Estimated by a model fitted to DFT

Within estimated DFT-HSE06, selenium replacing oxygen next to nickel replacing hafnium (SeO–NiHf) in monoclinic hafnium oxide is found to have an Eb for Fermi level in the middle of the gap (positive if bound) of 1.19 eV.